Surrogate-model predictions (not first-principles results):

| Crystal | Symmetry | System | Functional | Energy to exchange two nearby atoms [eV] |
|---|---|---|---|---|
| YLaPt intermetallic | F-43m | Y/La site exchange, charge: 0 | ML-r2SCAN | -0.13 |
| titanium tantalum carbide Ti2TaC2 | P-3m1 | Ta/Ti site exchange, charge: 0 | ML-r2SCAN | 0.06 |
| strontium chromium cobalt silicide Sr6Cr4Co3Si3 | Cmce | Co/Sr site exchange, charge: 0 | ML-r2SCAN | 2.83 |
| Cs2PuHfP2O11 | Pa-3 | Hf/P site exchange, charge: 0 | ML-r2SCAN | 3.09 |
| Li5La2 intermetallic | R-3m | Li/La site exchange, charge: 0 | ML-r2SCAN | 0.42 |
| ZrAuZn11 intermetallic | C2/m | Zr/Zn site exchange, charge: 0 | ML-r2SCAN | 2.18 |
| Bi2SiS3 | Cc | Bi/Si site exchange, charge: 0 | ML-r2SCAN | 1.72 |
| Be4Zn3Cd2CuS10 | C2 | Zn/Be site exchange, charge: 0 | ML-r2SCAN+rVV10 | -0.26 |
| silver copper fluoride AgCuF6 | P-1 | Ag/Cu site exchange, charge: 0 | ML-r2SCAN | 0.77 |
| barium magnesium titanium oxide Ba2MgTi2O7 | P-421m | Mg/Ti site exchange, charge: 0 | ML-r2SCAN | 1.23 |
| Lu2SiO5 | Pnma | Lu/Si site exchange, charge: 0 | ML-r2SCAN | 4.87 |
| barium zinc silicide BaZnSi | P63/mmc | Si/Zn site exchange, charge: 0 | ML-r2SCAN | 0.72 |
| barium cobalt silicide Ba3Co4Si4 | I-43m | Co/Si site exchange, charge: 0 | ML-r2SCAN | 2.18 |
| uranium copper germanide UCu2Ge2 | I4/mmm | Ge/Cu site exchange, charge: 0 | ML-r2SCAN | 1.36 |
| zirconium aluminum nitride Zr3Al3N5 | P63/mmc | Al/Zr site exchange, charge: 0 | ML-r2SCAN | 2.65 |
| Ca16ZrSi8Sn7P32 | P63/m | Si/Sn site exchange, charge: 0 | ML-r2SCAN | 0.26 |
| calcium bismuth vanadium oxide Ca2BiVO6 | P21/c | Bi/V site exchange, charge: 0 | ML-r2SCAN | 1.45 |
| ZnS | Pm-3m | S and Zn on each other's sites, charge: 0 | ML-r2SCAN | 3.61 |
| indium sulfide In3S4 | R-3m | In/S site exchange, charge: 0 | ML-r2SCAN+rVV10 | 2.94 |
| lanthanum iridium silicide LaIr2Si2 | P4/nmm | Ir/Si site exchange, charge: 0 | ML-r2SCAN | 1.87 |
| yttrium tantalum oxide YTaO4 | P-1 | Y/Ta site exchange, charge: 0 | ML-r2SCAN | 2.30 |
| niobium nickel nitride Nb3NiN4 | Immm | Ni/Nb site exchange, charge: 0 | ML-r2SCAN | 1.80 |
| scandium vanadium oxide Sc5V2O12 | C2/m | V/Sc site exchange, charge: 0 | ML-r2SCAN | 1.05 |
| SrScSi4N7 | P63mc | Sc and Si on each other's sites, charge: 0 | ML-r2SCAN | 3.89 |
| NiPd2Ti2 | I4/mmm | Pd and Ti on each other's sites, charge: 0 | ML-r2SCAN | 1.23 |
| SrNiBr4 | I4/mcm | Ni and Sr on each other's sites, charge: 0 | ML-r2SCAN | 2.25 |
| K2SnGe3O9 | P63/m | Ge/Sn site exchange, charge: 0 | ML-r2SCAN | 0.70 |
| silver mercury titanium selenide Ag2HgTiSe4 | I-42m | Ag/Hg site exchange, charge: 0 | ML-r2SCAN+rVV10 | 0.09 |
| Th3Au3Cu4 intermetallic | I-43d | Au/Cu site exchange, charge: 0 | ML-r2SCAN | 0.26 |
| BaGe2O5 | Pbam | Ba and Ge on each other's sites, charge: 0 | ML-r2SCAN | 7.46 |
| Ag2InSbS4 | Pmn21 | Sb/In site exchange, charge: 0 | ML-r2SCAN+rVV10 | 0.98 |
| Ca6AgPd2 intermetallic | Immm | Ag/Pd site exchange, charge: 0 | ML-r2SCAN | 0.18 |